SnTe [Cmc21], (130) surface, from the bulk band edges by ML-r2SCAN+rVV10 → E_vac − E_VBM 4.5 eV
Sn3B3O7F [Pna21], (010) surface, from the bulk band edges by ML-HSE → E_vac − E_VBM 6.4 eV
Cs2S3 [Cmc21], (110) surface, from the bulk band edges by ML-r2SCAN+rVV10 → E_vac − E_VBM 3.6 eV
Mg3Cd2S5 [I-4m2], (114) slab, from the bulk band edges by ML-HSE → E_vac − E_VBM 6.9 eV